Predictions of a model fitted to DFT for materials that may not exist (not first-principles results):

- Ba2Cu5Si4 (space group C2/m, monoclinic): ML-DFT-r2SCAN colour parameter L* 74.2
- Au3Ga2Bi2 (space group P-1, triclinic): ML-r²SCAN+rVV10 colour parameter L* 86.5
- In2Ni5Y (space group I4/mmm): ML-DFT-r2SCAN colour parameter L* 79.9
- CrCuBe4 (space group F-43m, cubic): ML-DFT-r2SCAN colour parameter L* 77.0
- LaCaMgGa (space group F-43m, cubic): ML-DFT-r2SCAN colour parameter L* 83.4
- TaMnNi6 (space group P4/mmm, tetragonal): ML-DFT-r2SCAN colour parameter L* 83.3
- ZrFe5Ge (space group Pmn2_1, orthorhombic): ML-DFT-r2SCAN colour parameter L* 79.7
- Y4Rh2Ag5 (space group P2/m, monoclinic): ML-DFT-r2SCAN colour parameter L* 78.1
- ScAlZn (space group Cmcm, orthorhombic): ML-DFT-r2SCAN colour parameter L* 78.8
- Mg3RhCu (space group Cmcm, orthorhombic): ML-DFT-r2SCAN colour parameter L* 79.0
- Cu2Au9Be (space group Cmcm, orthorhombic): ML-DFT-r2SCAN colour parameter L* 84.6
- CoMgAs4 (space group P2/m, monoclinic): ML-DFT-r2SCAN colour parameter L* 75.3
- Mg5InSb4 (space group P-3m1, trigonal): ML-DFT-r2SCAN colour parameter L* 72.9
- ZrNiSi (space group Pnma, orthorhombic): ML-DFT-r2SCAN colour parameter L* 76.3
- CaMgGa2Pd3 (space group R3m): ML-DFT-r2SCAN colour parameter L* 84.5
- Er3V3In4Co2Cu2 (space group P2_1/c, monoclinic): ML-DFT-r2SCAN colour parameter L* 78.1